Estimated by a model fitted to DFT

At the surrogate DFT (r2SCAN) level, diffusion of the Li_Al-V_Al complex in corundum alumina (R-3c, no. 167) (5- charge state) shows a migration barrier of 2.2 eV. According to surrogate DFT (r2SCAN), N migration by the vacancy mechanism in SiC (F-43m) (3C, on Si's site, paired with a vacancy of Si, charge +2) has a migration barrier of 7.05 eV.